These calculated values have been blurred a little, so none is exact.

Next is migration of the Pd_{Ir}–Va_{Ir} pair in fcc Ir, where approximate r²SCAN puts the 3D migration barrier at about 2.42 eV.
In this work, the Eb (neutral pair from neutral constituents, > 0 is attractive) for P on N's site next to a vacancy of N in wurtzite GaN (P63mc) at the approximate HSE06 level is 0.5 eV.
Approximate r2SCAN+rVV10 with HSE06 band edges puts the ΔEv (bottom layer relative to the top layer) for a HfNI/MoSe₂ van der Waals heterostructure (remark: this method failed a lab check: barrier for holes) at -1.08 eV.
Approximate r²SCAN puts the (2+/+) charge transition level above the VBM for the complex formed by B-site Si and a vacant N site in h-BN (#194) at about 0.45 eV.
The table lists the approximate HSE06 Eb (neutral pair from neutral constituents, > 0 is attractive) for Al on Zr's site next to N on O's site in monoclinic ZrO2 (P21/c) (remark: the host may rearrange around Al_Zr–N_O(0)) as 2.03 eV.
Approximate HSE06 metastable (2+/+) charge transition level below the CBM for the complex formed by S-site Cl and a vacant S site in zinc blende ZnS: 3.00 eV.
Entry for O in place of N at the interface of AlN on GaN(0001) (2.85×10¹⁴ per cm²): approximate r²SCAN energy change on moving the impurity from the main interface site to the N site in the second atomic layer of GaN = about 0.1 eV.
Here the ΔEc (top layer relative to the bottom layer) for an InSe/WSe₂ van der Waals heterostructure is given by approximate r2SCAN+rVV10 with HSE06 band edges as about -0.62 eV.
Entry for the complex formed by C-site B and interstitial C in 4H-SiC (remark: B_C–C_i(+1) has rearranged away from the named sites): approximate r²SCAN (+/-) charge transition level above the VBM = about 2.17 eV.
We consider Tl in place of Ge or Si at the interface of Ge on Si0.25Ge0.75(001) (1.59×10¹⁴ per cm²) (remark: the alloy is an ordered stand-in), for which the approximate r²SCAN segregation energy from bulk Si₀.₂₅Ge₀.₇₅ is -0.12 eV.
Density functional theory with approximate r²SCAN puts the migration energy barrier Em parallel to the (0 0 1) plane for interstitial Ge diffusion in bulk 2H-WSe₂ (2+ charge state) (remark: r2SCAN's barrier changed by -0.14 eV from the smaller supercell to the larger, so it may not be converged in the cell's size) at 1.0 eV.
